Machine-learning estimates, not calculations

At the ML-predicted r²SCAN+rVV10 level, Pm-3m AuZn(110) on F-43m TmNiSb(110) (remark: this method failed a lab check: work of separation) shows an ideal work of separation (W<sub>sep</sub>) of 2.17 J m⁻².

According to ML-predicted r²SCAN+rVV10, Im-3m Li(110) on I4/mcm Fe2B(001) has an ideal work of separation (W<sub>sep</sub>) of 2.63 J m⁻².

According to ML-predicted r²SCAN+rVV10, Fm-3m DyH<sub>2</sub>(110) covered by Pm-3m RuAl(110) has an ideal work of separation (W<sub>sep</sub>) of 2.39 J m⁻².

At the ML-predicted r²SCAN+rVV10 level, Ibam SiSe<sub>2</sub>(010) covered by I4/m Ba<sub>2</sub>CaWO<sub>6</sub>(110) shows an ideal work of separation (W<sub>sep</sub>) of 0.36 J m⁻².

According to ML-predicted r²SCAN+rVV10, Fm-3m Mg<sub>2</sub>Si(111) covered by P6<sub>3</sub>/mcm Hf<sub>5</sub>Si<sub>3</sub>(0001) (remark: this method failed a lab check: work of separation) has an ideal work of separation (W<sub>sep</sub>) of 2.77 J m⁻².

According to ML-predicted r²SCAN+rVV10, F-43m GaP(110) on P-3m1 ZrSe2(0001) has an ideal work of separation (W<sub>sep</sub>) of 0.22 J m⁻².

At the ML-predicted r²SCAN+rVV10 level, Ca(111) on Ga2O3(0001) (corundum structure) (remark: this method failed a lab check: a work of adhesion's change between two substrates) shows a separation work of 2.51 J m⁻².

At the ML-predicted r²SCAN+rVV10 level, Ama2 Sr<sub>2</sub>SnS<sub>4</sub>(100) covered by P6/mmm HfB<sub>2</sub>(11-20) (remark: this method failed a lab check: work of separation) shows an ideal work of separation (W<sub>sep</sub>) of 1.26 J m⁻².